# Output of a DFT surrogate for known or invented materials

Compound & Symmetry & Functional & Electronic polarizability volume [Å³ per formula unit] \\
\hline
Ba6Ta2Cu3Sn2O16 & #2 & ML-HSE & 61 \\
NdInO3 & #71 & ML-HSE & 9 \\
RaAl4O7 & C2/c & ML-HSE & 15 \\
Ba3Tc2TiO9 & P63/mmc & ML-r2SCAN+U and HSE06 & 29 \\
KPF6 & #148 & ML-HSE & 5.4 \\
CuAlCr4S8 & F-43m & ML-r2SCAN and PBEsol+U & 44 \\
AlHfTaO6 & #102 & ML-HSE & 12 \\
Ba2Ho(BO3)2Cl & #11 & ML-r²SCAN & 19 \\
YSbSe3 & P21/m & ML-r2SCAN and r2SCAN+rVV10 & 25 \\
KF2 & #64 & ML-PBEsol+U & 4.4 \\
KLaPtS4 & #11 & ML-HSE & 26 \\
Pd2Tb2O5 & #62 & ML-r²SCAN & 18 \\
Ca3MoN3 & #63 & ML-HSE & 18 \\
SrCa7Mg8Ti16O48 & P-1 & ML-r²SCAN & 62 \\
ScOF & #166 & ML-HSE & 3.5 \\
RbAsF6 & #148 & ML-HSE & 6.6 \\
NaGaTe2 & #122 & ML-r2SCAN and r2SCAN+rVV10 & 20 \\
Sr2Ag2AsP & #187 & ML-r2SCAN and r2SCAN+rVV10 & 25 \\
Sr7Zr(AlO3)6 & #148 & ML-HSE & 45 \\
Ca3Ac4Bi2Te8S4 & #66 & ML-r2SCAN and r2SCAN+rVV10 & 85 \\
BaAg2GeSe2S2 & #4 & ML-r2SCAN and r2SCAN+rVV10 & 31 \\
Cs2NaVCl6 & #225 & ML-HSE & 25 \\
LiNbS2 & #194 & ML-r²SCAN & 12 \\
Ca2RuO5 & #107 & ML-r²SCAN & 14 \\